{"compound": "SmVSi", "space_group": "P4/nmm", "method": "ML-r²SCAN", "plasma frequency [eV]": 2.64}
{"compound": "Si4Cu3FeO8", "space_group": "R-3m", "method": "ML-r2SCANh", "formation energy [eV per atom]": -1.99}
{"compound": "ReSi2", "space_group": "P6_222", "system": "Si diffusion via vacancies, path: the easiest", "method": "ML-HSE06 on a learned potential's paths", "migration barrier [eV]": 0.46}
{"compound": "junction between SrSnO3 and BaSnxTi1−xO3 (x = 0.25), pseudomorphic on Y0.5Bi0.5Sc0.25Lu0.75O3(001)", "method": "an ML model of a dielectric-dependent hybrid + SOC", "remark": "this method failed a lab check", "electron barrier from the first layer into the second [eV]": -0.17}